Q: What does ML-r²SCAN give for Rh6Sb4Sr [P-6m2]?
A: The shear modulus G is 55 GPa.

Q: What does an ML model of the study of adsorption in HSE06 (starting from r2SCAN's structures) give for the (0001) surface of Fe6GeSi [P-6m2]?
A: The E_ads(H) from HSE06 is -0.89 eV.

Task: estimate the ML-HSE06 with spin–orbit coupling result for the interface of Ga0.0625Al0.9375As with In0.3125Al0.6875As0.5P0.5 grown on InP(001) (remark: this method failed a lab check).
Answer: ΔE_v (Al0.9375Ga0.0625As relative to In0.3125Al0.6875As0.5P0.5) 0.07 eV

Task: estimate the ML-HSE06 with spin–orbit coupling result for the interface of In0.4375Al0.3125Ga0.25P with Al0.0625In0.9375P grown on GaAs(001) (remark: this method failed a lab check).
Answer: ΔE_v (In0.4375Al0.3125Ga0.25P relative to In0.9375Al0.0625P) -0.29 eV

Q: What does ML-r2SCAN+D4 give for the (11-20) surface of Tb2HfGe2SeO8 [R3] (remark: 4f levels left out)?
A: The IP is 5.87 eV.

Q: What does ML-r2SCAN+rVV10 give for Sr2Ir [I4/mmm]?
A: The estimated E_gap is 0.00 eV.

Q: What does ML-r²SCAN give for CLu2Sn [R-3m]?
A: The enthalpy of formation is -0.69 eV/atom.

Task: estimate the ML-r²SCAN result for GeN2Sr [P2_12_12_1].
Answer: low-frequency dielectric constant 15.2